- V6FeGa [Pm-3], (110) surface: ML-r2SCAN meta-GGA work function φ 4.0 eV
- CaAgSb [Pnma], interstitial H: ML-r²SCAN with HSE06 band edges (remark: further charges may be stable) trap level Et − Ev (0/-1) 0.0 eV
- CuMg₂AlSe₄ [Pmn2₁, No. 31], diffusion of interstitial Cu, ion charge: 1, path: the easiest: ML-HSE06 on a learned potential's paths activation energy for migration 0.2 eV
- melt-quenched amorphous Te₀.₇₁Si₀.₂₉: ML-r²SCAN+D3 (remark: a learned potential made the glass) ΔE_form 0.0 eV atom⁻¹
- K₂LuScS₄ [P-3m1, No. 164]: ML-HSE06 hybrid DFT estimated band-gap energy 3.0 eV
- Cs₉LaPuMn₃Br₂₄ [Pbcn, No. 60]: ML-r²SCAN+U electron effective mass m* 16 m₀
- ReZr₃P₄ [P-3m1, No. 164], (10-12) slab: ML-r2SCAN meta-GGA surface energy per unit area 1.5 J/m^2
- CoNi₃Ga₄ [Im-3m, No. 229], (3 1 0) slab: ML-RPBE RPBE-calculated nitrogen adsorption energy ΔE_N* 0.4 eV
- TiRhRuAl [F-43m, No. 216]: ML-r²SCAN, quasi-harmonic to first order average linear CTE at 300 K (r2SCAN) 7 ppm/°C
- Ca₃Nd₂Al₂Sn₂O₁₃ [P-1, No. 2]: ML-r²SCAN+U (remark: 4f levels left out) estimated band-gap energy 4.4 eV
- P3121 BaZnO2(01-12) on P42/mnm SnO2(100): ML-r²SCAN+rVV10 with HSE06 band edges valence band offset Ev(BaZnO₂) − Ev(SnO₂) 1.3 eV
- WO(LuO₄) [Pna2₁, No. 33]: ML-r²SCAN+U, with HSE06's ε∞ static dielectric constant 12
- melt-quenched amorphous 87.6SiO₂–9.3SrO–3.1La₂O₃ (mol%): an ML model of a learned potential ρ_mass 2.7 g/cm^3
- SbB₂O₄F [P3₂, No. 145]: ML-r2SCAN meta-GGA estimated band-gap energy 4.9 eV
- In0.375Ga0.625As0.8125Sb0.1875/Zn0.625Cd0.375Se on In0.25Al0.75As(001): ML-HSE06 with spin–orbit coupling (remark: this method failed a lab check) valence band offset Ev(In₀.₃₇₅Ga₀.₆₂₅As₀.₈₁₂₅Sb₀.₁₈₇₅) − Ev(Zn₀.₆₂₅Cd₀.₃₇₅Se) 1.2 eV
- YCu2 on β-Ga2O3(100): ML-r2SCAN meta-GGA interfacial energy -3.5 J/m^2
- monolayer MoSSe (Se side down) on ZrSiS: ML-r²SCAN+rVV10 unrelaxed W_sep 0.3 J/m^2
- amorphous Hf48La37Ca9Sb6 oxide: ML-r²SCAN+rVV10 (remark: a learned potential made the glass) per-atom formation energy -3.6 eV atom⁻¹
- orthorhombic Sr₂PdO₃(001) deposited on cubic GaSb(110): ML-r²SCAN+rVV10 with HSE06 band edges valence band offset Ev(Sr₂PdO₃) − Ev(GaSb) -1.1 eV
- Ca₂La₃Ir₂ [C2/m, No. 12]: ML-r2SCAN meta-GGA ωp 2.4 eV
- Pt₃Nb/amorphous HfO₂ stack, interfacial oxygen 2 nm⁻²: ML-r2SCAN meta-GGA (remark: a learned potential made the glass; this method failed a lab check) effective workfunction Φ_eff 4.8 eV
- MgNi₂Pd₉Te₂ [P4/mmm, No. 123]: ML-r2SCAN meta-GGA electrical resistivity at 300 K 33 μΩ cm
- Cs₅SbTe₄O₄F₂₆ [P-6m2, No. 187]: ML-r2SCAN meta-GGA (remark: without LO-TO splitting) highest-frequency Γ mode without LO–TO splitting 924 cm⁻¹
- Co₃Te₂ [Cmcm, No. 63]: an ML model of the bands' velocities (r²SCAN, with PBEsol's spin-orbit correction) Drude plasma frequency calculated with r2SCAN 2.6 eV